Machine-learning estimates, not calculations

## LuRh$_2$(110) (Fd-3m) grown on CaTiO$_3$(100) (Pnma)
ML-estimated r2SCAN+rVV10 results
remark: this method failed a lab check: work of separation
work of separation (WoS): 2.15 J m-2

## Be(10-11) (P6$_3$/mmc) grown on InGaP$_2$(112) (P-4m2) [zincblende (110)]
ML-estimated r2SCAN+rVV10 results
remark: this method failed a lab check: work of separation
work of separation (WoS): 1.49 J m-2